formula & functional & remark & effective work function of the metal on the dielectric [eV] \\
\hline
interface between RhRe and ZrO2 & ML-DFT (r2SCAN) & a learned potential made the glass; this method failed a lab check & 4.48 \\
interface between crystalline Co3AlC4 and HfO2, interfacial oxygen 2 nm⁻² & ML-DFT (r2SCAN) & a learned potential made the glass; this method failed a lab check & 4.03 \\
interface between crystalline IrNi and Al2O3, interfacial oxygen 4.5 nm⁻² & ML-DFT (r2SCAN) & a learned potential made the glass; this method failed a lab check & 5.79 \\
interface between TaZr and Al2O3 & ML-DFT (r2SCAN) & a learned potential made the glass; this method failed a lab check & 3.71 \\